Q: What does ML-r2SCAN give for the a-SiO₂/a-HfO₂ heterostructure with a ternary oxide interlayer of 75 cation% W and 25 cation% Ce (remark: a learned potential made the glass; this method failed a lab check; the HfO2 is largely crystalline)?
A: The threshold voltage shift ΔV_th is -0.39 V.